Surrogate-model predictions

## hafnon, HfSiO4, 1NN complex of an empty Si lattice site with a single Mg atom replacing Hf
ML-predicted HSE06 results
remark: shallow levels aren't counted
transition level above valence band (0/-2): 1.52 eV

## BN (space group F-43m), F_N substitution next to Nb in place of one B atom
ML-HSE06 results
remark: shallow levels aren't counted
location of ε(+3/+2) above the valence band edge: 1.42 eV

## cubic Y2O3 (space group Ia-3), Ta on Y's site next to interstitial Na
ML-HSE06 results
remark: shallow levels aren't counted
ε(+2/+1) above the valence band maximum: 4.5 eV

## monoclinic HfO2 (space group P21/c), nearest-neighbour pair of the Ti-on-Hf substitution and substitutional Mn on the Hf site
estimated HSE06 results
remark: shallow levels aren't counted
transition level above valence band (-2/-3): 4.27 eV

## α-SnO (space group P4/nmm), Be on Sn's site next to interstitial Co
ML-HSE06 results
remark: shallow levels aren't counted
(+1/0) level measured from the valence band maximum: 0.13 eV

## zinc-blende AlAs (space group F-43m), interstitial Mn atom next to the Be_Al substitutional defect
ML-predicted HSE06 results
remark: shallow levels aren't counted
0/-1 thermodynamic level (from VBM): 1.92 eV

## θ-Al2O3, Te substituting for O paired with the P-on-O substitution at nearest-neighbour distance
ML-estimated HSE06 results
remark: shallow levels aren't counted
location of ε(+3/+2) above the valence band edge: 1.46 eV

## alpha-GaN, Sn_Ga-Cu_i pair
estimated HSE06 results
remark: shallow levels aren't counted
thermodynamic charge transition level (+2/0) from the valence band: 2.52 eV